Surrogate-model predictions

At the surrogate r²SCAN+rVV10 level, a B2 VTc(100)/cubic V₃Si(100) junction shows a W_sep of 5.26 J/m².